# Properties predicted by machine learning for materials that may not exist (not calculations)

* CdCu2Rb3Cl9 in P-3m1, #164: ML-HSE06 predicted E_gap 0.00 eV
* Ti3Pt5 on H-terminated diamond(110): ML-r2SCAN interface energy 1.02 J m⁻²
* ScYSi6 in Pmmn, #59: ML-r2SCAN+rVV10 shear modulus G 69 GPa
* Cr2Sc4Sr2Ba5O10 in P2_1/c, #14, V_Ba migration, ion charge: 2, path: the easiest: ML-r2SCAN+rVV10 on a learned potential's paths migration energy barrier 1.26 eV
* amorphous La93Mg7 oxynitride with 23% N: ML-r2SCAN+rVV10 (remark: a learned potential made the glass) ρ 5.99 g/cc
* Al8Ge(100) slab in I4/mmm, #139: ML-r2SCAN E_surf 0.93 J m⁻²
* Sr6CaZrB6O18 in R-3, #148, Nb_Zr: ML-DD-RSH-CAM (remark: further charges may be stable) (0/−) level relative to the valence band maximum 5.39 eV
* Al0.25Ga0.75As/In0.4375Al0.1875Ga0.375As heterojunction (substrate: InP(001)): ML-HSE06 with spin–orbit coupling (remark: this method failed a lab check) ΔE_v (Al0.25Ga0.75As relative to In0.4375Al0.1875Ga0.375As) 0.12 eV
* NbFe6P4 in P-6m2: ML-r2SCAN predicted E_gap 0.00 eV
* KNpN2 in C2/m: ML-r2SCAN formation enthalpy -1.11 eV/atom
* BSb3Te6 in R3m, #160: ML-r2SCAN+rVV10 shear modulus G 16.1 GPa
* BaTa in contact with a-HfO2: ML-r2SCAN (remark: a learned potential made the glass) ideal work of separation with unrelaxed surfaces 2.33 J m⁻²
* SnMgNa2Se4(110) slab in I-42m, #121: ML-r2SCAN ionization potential (IP) 4.55 eV
* In3AgO5 in C222_1, #20: ML-r2SCAN+rVV10 formation enthalpy -1.54 eV/atom
* amorphous Ge–P–Te–Se (8 at.% Ge, 19 at.% P, 42 at.% Te and 31 at.% Se): ML-r2SCAN with HSE06's shift (remark: a learned potential made the glass; this method failed a lab check) predicted E_Tauc 0.89 eV
* Ag3In2Zn5SbS12(001) slab in P-1, #2: an ML model of the study of adsorption in HSE06+D4 (starting from r2SCAN+rVV10's structures) adsorption energy E_ads of CO calculated using HSE06 with the D4 dispersion correction -0.47 eV
* IrNaF7 in Pnma, #62: ML-r2SCAN average electron effective mass 22.9 mₑ
* CaLaMgIn in F-43m: ML-r2SCAN bulk modulus B 38.5 GPa
* Ge/In0.375Al0.625P heterojunction (substrate: InP(001)): ML-HSE06 with spin–orbit coupling (remark: this method failed a lab check) ΔE_c (In0.375Al0.625P relative to Ge) 0.33 eV
* Fe6Ta2Fr3Se9S9(011) slab in C2, #5: ML-r2SCAN+rVV10 ionization potential (IP) 4.83 eV
* two-layer GeTe slab: ML-r2SCAN+rVV10 (remark: this method failed a lab check) energy per unit area required to separate the layers 0.343 J m⁻²
* AlGaIn2P4 in I-4, #82: ML-HSE06 predicted E_gap 2.20 eV
* a-B0.7Ge0.3O1.65 on single-layer MoTe2: ML-r2SCAN with hybrid band edges (remark: a learned potential made the glass; this method failed a lab check) electron tunneling barrier 1.86 eV
* Si(110) on a Ge3N4(10-10) substrate: ML-r2SCAN+rVV10 (remark: this method failed a lab check) work per unit area to separate the interface into two free surfaces 2.77 J m⁻²